# Properties predicted by machine learning (not simulated directly)

With ML-r²SCAN, we obtain for a neutral Br-site vacancy in Zn2HgNiAs2Br2 [#51] (Br-rich) a formation energy of 2.4 eV.
With ML-r²SCAN, we obtain for a neutral vanadium-site vacancy in OsW2V2 [#139] (V-rich) a formation energy of 3.4 eV.
With ML-r2SCAN+U, we obtain for a neutral O-site vacancy in RhFeCdO4 [#74] (O-rich) a formation energy of 3.4 eV.
With ML-r²SCAN, we obtain for a neutral Ba-site vacancy in CaBa3 [#123] (Ba-rich) a formation energy of 0.9 eV.